Approximate values: calculated results with some random noise added.

[approximate r2SCAN (Ansatz, on a learned potential's structure, coarse mesh)] The segregation energy per defect for a Σ11(113) grain boundary in Rh with P at interstitial site 1 and H at interstitial site 2 is -0.39 eV.
Entry for a Σ13(510) GB in W containing an interstitial P impurity in cavity 1: approximate r2SCAN (Ansatz, on a learned potential's structure, coarse mesh) segregation energy per defect = -3.4 eV.
For reference, the approximate DFT-r2SCAN segregation energy per defect for the Rh Σ13(320) GB with interstitial S (site 1), substitutional Si (expanded site) and substitutional P (compressed site) is about -1.2 eV.
For the O-decorated (11-23) grain boundary of Ru (interstitial site no. 1), we find the approximate r2SCAN (Ansatz, on a learned potential's structure, mesh ang: 32) segregation energy per defect to be about -1.6 eV.
In the approximate DFT-r2SCAN description of a Σ9(221) grain boundary in Ir with Si in hole 1, the segregation energy per defect is -0.6 eV.
The value we adopt for the approximate HSE06 (VASP, on a learned potential's structure, coarse mesh) segregation energy per defect of a Σ5(210) grain boundary in copper with carbon atoms occupying interstices 1 and 2 is -1.7 eV.
Approximate r2SCAN (Ansatz, on a learned potential's structure, coarse mesh) | the Ru (21-30) grain boundary (structure 2) with C at interstitial site 1 | segregation energy per defect | about -1.37 eV
If you need the segregation energy per defect for the Ru Σ7(0001) twist GB with O_i at site 1 and S_Ru at the loose site, approximate DFT-r2SCAN gives about -1.94 eV.
Density functional theory with approximate LDA (Quantum ESPRESSO, on a learned potential's structure) puts the segregation energy per defect for a Σ5(210) grain boundary in Cu with S in hole 1, in a 2-fold cell at about -1.0 eV.
Going by approximate r2SCAN (Ansatz, relaxing), the segregation energy per defect for a Σ27(552) grain boundary in Mo with S for its roomy atom and S for its tight atom should be about -1.89 eV.
Question: For a Σ7(123) grain boundary in W with H at interstitial site 1, what is the segregation energy per defect in approximate LDA (VASP, on a learned potential's structure)? Answer: -1.09 eV.
